FeNi6Au (space group P4/mmm, no. 123) by ML-r2SCAN => reflectance at 550 nm 68.6 %